Estimates, from a fitted model

For each compound: ML-estimated elastic constant C12 [GPa]; ML-estimated modulus of elasticity [GPa]
K0.08Na0.92F: 21.7 67
LaAsS₄: 24.3 46.4
Li₁.₈₈₄Ni₀.₀₀₉₆Ga₀.₀₂₈₈O (lithium nickel gallium oxide): 29.2 149
CoCl (cobalt monochloride): 28.8 37.9
GdNbS₄ (gadolinium niobium sulfide): 35.8 76
Ba₃Nb₇ClO₂₀: 82 143
intermetallic CeGa₅Ir: 45.6 151
intermetallic Mn₀.₅₂Zr₀.₄₈: 55 132
Zr0.86Ti0.14: 70 98
intermetallic ScEr: 34.7 74
intermetallic Sc₂Ni₁₇: 125 204
intermetallic Tb₀.₃Dy₀.₇: 25.8 57
Cu0.99Au0.01: 123 128
Mn₃Al₂Si₃S₁₂: 36.5 73
GaPSe₄: 5.0 34.6
BaN (barium nitride): 13.9 43.7
intermetallic Zr₃Gd: 49.8 90
Ge₀.₄Pb₀.₆: 28.5 42.8
Lu₀.₇₅Ti₀.₂₅Ni₂B₂C: 163 210
Rb3PbI5: 6.3 14.3
Gd2In3Sn6: 39.6 66
Dy₃Cu₁₀Si₄Ni₂₉ (P4/nmm, no. 129): 121 202
intermetallic Ni₀.₅Ag₀.₅: 99 126
F₂: 3.57 8.9